# Machine-learning estimates for possibly hypothetical materials (not first-principles results)

| Compound | Symmetry | Method | Elastic stiffness constant C12 [GPa] |
|---|---|---|---|
| ZnP2O6 | P-31m | ML-r2SCAN | 163 |
| Al2V3CoSi12Ni4 | P2/m | ML-r2SCAN | 105 |
| tetragonal Pd₃ZnSc₄ | P4/mmm | ML-r2SCAN | 86 |
| NdTe | Fm-3m | ML-r²SCAN+rVV10 | 9 |